Surrogate-model predictions

estimated r2SCAN+rVV10 gives I41/amd TaBO4(110) on Cmce Bi2TeO6(110) an ideal work of separation (W_sep) of 1.59 J/m².
estimated r2SCAN+rVV10 gives LaZn5(0001) on Ni(100) an ideal work of separation (W_sep) of 3.78 J/m².
estimated r2SCAN+rVV10 gives Au(110) on HfC(100) an ideal work of separation (W_sep) of 2.2 J/m².
estimated r2SCAN+rVV10 predicts that Pm-3m YAg(110) on Pm-3n V3Si(100) has an ideal work of separation (W_sep) of 2.92 J/m².
estimated r2SCAN+rVV10 gives Co2FeAl(110) on InGaO3(11-20) (remark: this method failed a lab check: work of separation) an ideal work of separation (W_sep) of 1.85 J/m².
estimated r2SCAN+rVV10 gives Pnma Cr3C2(001) on Fm-3m AgCl(110) (remark: this method failed a lab check: work of separation) an ideal work of separation (W_sep) of 1.95 J/m².
estimated r2SCAN+rVV10 gives NbIr3(100) on Ag2BaS2(0001) (remark: this method failed a lab check: work of separation) an ideal work of separation (W_sep) of 2.02 J/m².
estimated r2SCAN+rVV10 predicts that YZn(100) on Ru2Si(001) has an ideal work of separation (W_sep) of 3.79 J/m².
estimated r2SCAN+rVV10 gives Be(0001) on YMg(110) an ideal work of separation (W_sep) of 2.66 J/m².
estimated r2SCAN+rVV10 predicts that P63/mmc NiSb(10-10) on I4/mmm Tb2O2Te(102) (remark: this method failed a lab check: work of separation) has an ideal work of separation (W_sep) of 0.76 J/m².
estimated r2SCAN+rVV10 gives Im-3m W(110) on P63/mmc Hf(10-10) an ideal work of separation (W_sep) of 5.04 J/m².
estimated r2SCAN+rVV10 predicts that Pbcn FeAl3Si2(001) on P4/mmm CuAu(001) has an ideal work of separation (W_sep) of 3.64 J/m².
estimated r2SCAN+rVV10 predicts that Ta2GaC(0001) on NbIr(100) has an ideal work of separation (W_sep) of 5.82 J/m².
estimated r2SCAN+rVV10 predicts that P-43m Cu3VSe4(110) on Aem2 Bi2TeO5(100) has an ideal work of separation (W_sep) of 0.51 J/m².
estimated r2SCAN+rVV10 gives P63/mmc VP(10-10) on P42/mnm TiO2(110) (remark: this method failed a lab check: work of separation) an ideal work of separation (W_sep) of 0.68 J/m².
estimated r2SCAN+rVV10 gives CoGe(100) on CaAg(010) an ideal work of separation (W_sep) of 2.23 J/m².